Rb₄PuF₁₀ (I4₁/amd) was studied in ML-r2SCAN meta-GGA, where its static relative permittivity equals 6.34.

Al₂₂In₅GaN₂₈ (Cm) was studied in ML-r2SCAN meta-GGA, where its static relative permittivity equals 8.8.